C20H16F8I4O4 [P-1, no. 2] by ML-r2SCAN + spin-orbit coupling => spin splitting ΔCB 0.0 meV
C7H13AsO4 [P1, no. 1] by ML-r2SCAN + spin-orbit coupling => spin splitting ΔCB 0.1 meV
ordered Mg0.2Cd0.8O [I4/m, no. 87] by ML-r2SCAN + spin-orbit coupling => spin splitting ΔCB 0.0 meV
RbHSO4 [P212121] by ML-r2SCAN + spin-orbit coupling => spin splitting ΔCB 0.0 meV
ordered In2Se1.5S1.5 [R32, no. 155] by ML-r2SCAN + spin-orbit coupling => spin splitting ΔCB 0.0 meV
Cd2GaB2AuSe4S3 [P-1, no. 2] by ML-r2SCAN + spin-orbit coupling => spin splitting ΔCB 0.1 meV
CsGdTlCl5 [C2/c, no. 15] by ML-r2SCAN + spin-orbit coupling => spin splitting ΔCB 0.0 meV
C10F12Br2O4 [P-4m2, no. 115] by ML-r2SCAN + spin-orbit coupling => spin splitting ΔCB 0.0 meV
C2H3AuOSe [Pnma, no. 62] by ML-r2SCAN + spin-orbit coupling => spin splitting ΔCB 0.0 meV
Li5La3Sm2C10N20 [P1, no. 1] by ML-r2SCAN + spin-orbit coupling => spin splitting ΔCB 3.7 meV
BaAcScO4 [I4mm] by ML-r2SCAN + spin-orbit coupling => spin splitting ΔCB 0.0 meV
LaS2F [Pm, no. 6] by ML-r2SCAN + spin-orbit coupling => spin splitting ΔCB 0.0 meV
CsFr3Ge2Sn2 [Cmm2, no. 35] by ML-r2SCAN + spin-orbit coupling => spin splitting ΔCB 1.4 meV
C32H28Br2N8S2 [P-1, no. 2] by ML-r2SCAN + spin-orbit coupling => spin splitting ΔCB 0.0 meV
C7H5Br3O [P2_1/c, no. 14] by ML-r2SCAN + spin-orbit coupling => spin splitting ΔCB 0.0 meV
C12H14Br2O [P-1] by ML-r2SCAN + spin-orbit coupling => spin splitting ΔCB 0.0 meV
Li5RbSe3 [C2/c, no. 15] by ML-r2SCAN + spin-orbit coupling => spin splitting ΔCB 0.0 meV
LuTa3S9 [Pnma, no. 62] by ML-r2SCAN + spin-orbit coupling => spin splitting ΔCB 0.0 meV
Cu2SiSe3 [Cmc2_1, no. 36] by ML-r2SCAN + spin-orbit coupling => spin splitting ΔCB 0.2 meV
Bi2GaZrVO9 [P1] by ML-r2SCAN + spin-orbit coupling => spin splitting ΔCB 43.0 meV
diindium pentatelluride (In2Te5) [Cc, no. 9] by ML-r2SCAN + spin-orbit coupling => spin splitting ΔCB 34.9 meV
Cs6MgF8 [Pbcn, no. 60] by ML-r2SCAN + spin-orbit coupling => spin splitting ΔCB 0.0 meV
K2LiSb [Cmcm, no. 63] by ML-r2SCAN + spin-orbit coupling => spin splitting ΔCB 0.0 meV
Li5LaS4 [Pca2_1, no. 29] by ML-r2SCAN + spin-orbit coupling => spin splitting ΔCB 0.0 meV
B16H19ISe3S [P-1, no. 2] by ML-r2SCAN + spin-orbit coupling => spin splitting ΔCB 0.0 meV
LaSeBr [P21/c] by ML-r2SCAN + spin-orbit coupling => spin splitting ΔCB 0.0 meV
calcium thiogallate (CaGa2S4) [Cccm, no. 66] by ML-r2SCAN + spin-orbit coupling => spin splitting ΔCB 0.0 meV
RaAuP [P2_1/c, no. 14] by ML-r2SCAN + spin-orbit coupling => spin splitting ΔCB 0.0 meV
Ca4Nb6O19 [I23, no. 197] by ML-r2SCAN + spin-orbit coupling => spin splitting ΔCB 0.0 meV
Rb2Na3Hf5N5O5 [C2] by ML-r2SCAN + spin-orbit coupling => spin splitting ΔCB 0.1 meV
Ga(BrO3)3 [P6_3, no. 173] by ML-r2SCAN + spin-orbit coupling => spin splitting ΔCB 3.4 meV
AcAgTeS [R-3m, no. 166] by ML-r2SCAN + spin-orbit coupling => spin splitting ΔCB 0.0 meV